- Sr₂CoNbO₆ in Fm3̄m, F replacing O: ML-r2SCAN with HSE06 band edges (remark: further charges may be stable) transition level above valence band (0/-1) 3.57 eV
- BaSn₂P₂ in P4₂mc, Sb replacing Sn, in the growth that favours it most: ML-r2SCAN with HSE06 band edges (remark: further charges may be stable) formation energy with Fermi level in mid gap 0.80 eV
- WMoAlB2 in Cmcm: ML-r²SCAN shear modulus 163 GPa
- AgNbO3/SrTiO3 on KTaO3(001): an ML model of a dielectric-dependent hybrid + spin-orbit coupling (remark: this method failed a lab check) hole barrier from the first layer into the second 0.50 eV
- NaTi₂Sn₄Bi₂ (001) in I4/mmm: ML-r²SCAN surface energy 0.26 J/m²
- La2Si3O9 in C2/m: ML-r²SCAN estimated band gap 4.99 eV
- In₃O₅ in P1: ML-HSE06 electronic permittivity 4.33
- Ag₅Br₄Cl in R3m: ML-r2SCAN+rVV10 formation energy -0.40 eV per atom
- cubic AuZn(110)/CdSb-type ZnAs(100) interface: ML-r2SCAN+rVV10 with HSE06 band edges (remark: this method failed a lab check) electron barrier 0.88 eV
- Rb₃Na₃AsPS₆ in R3m: ML-G0W0 with spin-orbit coupling estimated band gap 4.08 eV
- LuAgS₂ in R3̄m: ML-HSEsol electronic permittivity 5.60
- CaY₂ZrTe₆ in C2/m, Mn replacing Zr: an ML model of the study of a defect (r2SCAN, against HSE06's band edges) (remark: further charges may be stable) defect's formation energy in mid-gap, under the growth that favours it 0.47 eV